# Properties predicted by machine learning for known or invented materials (not first-principles results)

[ML-r2SCAN with HSE06 band edges] rhombohedral CaMg(CO3)2 in R-3, Ca antisite on the Mg site, in the growth regime where the defect forms most readily (remark: further charges may be stable): formation energy with Fermi level in mid gap = 0.62 eV
[ML-r2SCAN with HSE06 band edges] InGdO3 in R-3, interstitial Gd, in the growth that favours it most (remark: further charges may be stable): formation energy with Fermi level in mid gap = 2.13 eV
[ML-r2SCAN with HSE06 band edges] MgSiN2 in Pna21, Cu on Mg's site, in the growth that favours it most (remark: further charges may be stable): formation energy with Fermi level in mid gap = 1.62 eV
[ML-r2SCAN with HSE06 band edges] cubic Ga7BP8 in F-43m, B antisite on the Ga site, in the growth regime where the defect forms most readily (remark: further charges may be stable): formation energy with Fermi level in mid gap = 0.63 eV
[ML-r2SCAN with HSE06 band edges] monoclinic LiLuO2 in P2_1/c, Li monovacancy, in the growth regime where the defect forms most readily (remark: further charges may be stable): formation energy with Fermi level in mid gap = 0.06 eV
[ML-r2SCAN with HSE06 band edges] cubic GeSi in F-43m, substitutional Ga impurity at the Si site, in the growth regime where the defect forms most readily (remark: further charges may be stable): formation energy with Fermi level in mid gap = 0.01 eV
[ML-r2SCAN with HSE06 band edges] rhombohedral Bi2SbPb2Se2ClO12 in R-3m, Bi antisite on the Pb site, in the growth regime where the defect forms most readily (remark: further charges may be stable): formation energy with Fermi level in mid gap = 0.14 eV
[ML-r2SCAN with HSE06 band edges] Nb2Te2O9 in Pm, interstitial O, in the growth that favours it most (remark: further charges may be stable): formation energy with Fermi level in mid gap = 1.89 eV
[an ML model of the study of a defect (r2SCAN+rVV10, against HSE06's band edges, with one trapped carrier's self-interaction removed)] orthorhombic Na2ZrGeO5 in Cmc2_1, Na monovacancy (remark: further charges may be stable): defect's formation energy in mid-gap, under the growth that favours it = 0.55 eV
[ML-r2SCAN with HSE06 band edges] orthorhombic CaH2 in Pnma, Li in an interstitial position, in the growth regime where the defect forms most readily (remark: further charges may be stable): formation energy with Fermi level in mid gap = 0.44 eV
[ML-r2SCAN with HSE06 band edges] hexagonal C20H15N3O2 in P6_3/mmc, N antisite on the C site, in the growth regime where the defect forms most readily (remark: further charges may be stable): formation energy with Fermi level in mid gap = 1.44 eV
[ML-r2SCAN with HSE06 band edges] cubic Mg3SrO4 in Pm-3m, substitutional Li impurity at the Mg site, in the growth regime where the defect forms most readily (remark: further charges may be stable): formation energy with Fermi level in mid gap = -1.03 eV
[an ML model of the study of a defect (r2SCAN+rVV10, against HSE06's band edges)] Cu2HgSiTe2Se2 in C2, interstitial Cs (remark: further charges may be stable): defect's formation energy in mid-gap, under the growth that favours it = 3.28 eV
[ML-r2SCAN+rVV10 with HSE06 band edges] orthorhombic KCuS in Pnma, substitutional Ru impurity at the Cu site, in the growth regime where the defect forms most readily (remark: further charges may be stable): formation energy with Fermi level in mid gap = 2.92 eV
[ML-r2SCAN with HSE06 band edges] monoclinic Bi2CuCoO6 in C2/c, substitutional Sn impurity at the Bi site, in the growth regime where the defect forms most readily (remark: further charges may be stable): formation energy with Fermi level in mid gap = 1.80 eV
[ML-r2SCAN with HSE06 band edges] monoclinic Ba6Te5S in C2/m, Te monovacancy, in the growth regime where the defect forms most readily (remark: further charges may be stable): formation energy with Fermi level in mid gap = -0.86 eV